Neural-network predictions for possibly hypothetical materials (not first-principles results):

| crystal | symmetry | method | bulk modulus under hydrostatic loading [GPa] |
|---|---|---|---|
| Li3Mg4Al3 | P6_3/mmc | ML-DFT-r2SCAN | 43 |
| Sr2CaWN4 | Fddd | ML-DFT-r2SCAN | 85 |
| Y3Ni2Cu4 | C2/m | ML-DFT-r2SCAN | 90 |
| NCrAsO | P4/nmm | ML-DFT-r2SCAN | 66 |
| NaTl2InBr4 | P2/m | ML-r2SCAN+rVV10 | 22 |
| Ba3Hf3Zn4Fe4Pt8 | P4/mmm | ML-DFT-r2SCAN | 90 |
| CoCrWO6 | P4_2nm | ML-r2SCAN+U | 240 |
| Th3Zr5Bi3PPt9 | P63/mcm | ML-DFT-r2SCAN | 140 |